{"formula": "cubic CaF2", "case": "La substituting for Ca (La_Ca)", "xc": "ML-r²SCAN", "remark": "further charges may be stable", "donor level (+/0) above Ev [eV]": 8.23}
{"formula": "Sr3Ga2Re6Te4S11", "sg": "Cccm", "case": "Ho on Ga's site", "xc": "ML-r2SCAN with HSE06 band edges", "remark": "further charges may be stable; 4f levels left out", "donor level (+/0) above Ev [eV]": 0.15}
{"formula": "Ba1 O6 Sb1 Ta1", "sg": "P-31c", "case": "O vacancy (V_O)", "xc": "ML-r2SCAN with HSE06 band edges", "remark": "further charges may be stable", "donor level (+/0) above Ev [eV]": 2.58}
{"formula": "Hf4 N2 O3 S2", "sg": "C2/m", "case": "S vacancy (V_S)", "xc": "ML-r2SCAN with HSE06 band edges", "remark": "further charges may be stable", "donor level (+/0) above Ev [eV]": 2.33}
{"formula": "Nb1 O4 Sc1", "sg": "P2/c", "case": "Ti substituting for Nb (Ti_Nb)", "xc": "ML-HSE06", "remark": "further charges may be stable", "donor level (+/0) above Ev [eV]": 0.90}
{"formula": "Ag1 Se2 Tm1", "sg": "P2_12_12_1", "case": "B substituting for Se (B_Se)", "xc": "ML-r2SCAN with HSE06 band edges", "remark": "further charges may be stable; 4f levels left out", "donor level (+/0) above Ev [eV]": 0.31}
{"formula": "Sr5Al6O14", "sg": "P21/c", "case": "Al on Sr's site", "xc": "ML-DD-RSH-CAM", "remark": "further charges may be stable", "donor level (+/0) above Ev [eV]": 5.77}
{"formula": "Au1 C2 La1 O6", "sg": "Pc", "case": "O self-interstitial (O_i)", "xc": "ML-r2SCAN with HSE06 band edges", "remark": "further charges may be stable", "donor level (+/0) above Ev [eV]": 0.68}
{"formula": "Ca2 Se4 Ti1", "sg": "Fd-3m", "case": "Se antisite on the Ca site (Se_Ca)", "xc": "ML-DD-RSH-CAM", "remark": "further charges may be stable", "donor level (+/0) above Ev [eV]": 0.86}
{"formula": "Ac2 O4 Sr1", "sg": "Pnma", "case": "O vacancy (V_O)", "xc": "ML-r2SCAN with HSE06 band edges", "remark": "further charges may be stable", "donor level (+/0) above Ev [eV]": 4.07}
{"formula": "Ga1 H6 K3", "sg": "Cmc2_1", "case": "H vacancy (V_H)", "xc": "ML-HSE06", "remark": "further charges may be stable", "donor level (+/0) above Ev [eV]": 2.83}
{"formula": "C16H6O8Pb2", "sg": "C2/m", "case": "C vacancy (V_C)", "xc": "ML-DD-RSH-CAM", "remark": "further charges may be stable", "donor level (+/0) above Ev [eV]": 0.70}
{"formula": "As4 Ga2 Mg1 Si1", "sg": "I-42m", "case": "vanadium substituting for Mg", "xc": "ML-HSE06", "remark": "further charges may be stable", "donor level (+/0) above Ev [eV]": 0.75}
{"formula": "YF3", "sg": "P63/m", "case": "interstitial H", "xc": "ML-r2SCAN with HSE06 band edges", "remark": "further charges may be stable", "donor level (+/0) above Ev [eV]": 6.74}
{"formula": "Li6SiWSe8", "sg": "F-43m", "case": "Si on Li's site", "xc": "ML-r2SCAN with HSE06 band edges", "remark": "further charges may be stable", "donor level (+/0) above Ev [eV]": 1.69}
{"formula": "Nb1 S3", "sg": "P2_1/c", "case": "F substituting for S (F_S)", "xc": "ML-HSE06", "remark": "further charges may be stable", "donor level (+/0) above Ev [eV]": 0.30}
{"formula": "Mg1 N5 O2 P3 Ra1", "sg": "P2_1/c", "case": "N vacancy (V_N)", "xc": "ML-DD-RSH-CAM", "remark": "further charges may be stable", "donor level (+/0) above Ev [eV]": 3.75}
{"formula": "La4Si4O13", "sg": "Pc", "case": "interstitial La", "xc": "ML-HSE06", "remark": "further charges may be stable", "donor level (+/0) above Ev [eV]": 4.07}
{"formula": "Mg1 Se2", "sg": "Pa-3", "case": "I substituting for Se (I_Se)", "xc": "ML-HSE06", "remark": "further charges may be stable", "donor level (+/0) above Ev [eV]": 0.97}
{"formula": "BaH2P2O7", "sg": "C2/c", "case": "Eu on Ba's site", "xc": "ML-DD-RSH-CAM", "remark": "further charges may be stable", "donor level (+/0) above Ev [eV]": 4.34}
{"formula": "Mg1 Se1", "sg": "Fm-3m", "case": "H substituting for Se (H_Se)", "xc": "ML-DD-RSH-CAM", "remark": "further charges may be stable", "donor level (+/0) above Ev [eV]": 2.58}
{"formula": "Lu2 O6 W1", "sg": "P2/c", "case": "Zr substituting for Lu (Zr_Lu)", "xc": "ML-r2SCAN with HSE06 band edges", "remark": "further charges may be stable", "donor level (+/0) above Ev [eV]": 3.81}
{"formula": "Cr1 S6 Sc1 Y2", "sg": "P2_1/c", "case": "Al substituting for Cr (Al_Cr)", "xc": "ML-HSE06", "remark": "further charges may be stable", "donor level (+/0) above Ev [eV]": 0.01}
{"formula": "O5PaTa", "sg": "C2/c, No. 15", "case": "substitutional rhodium on the protactinium site", "xc": "ML-HSE06", "remark": "further charges may be stable", "donor level (+/0) above Ev [eV]": 0.70}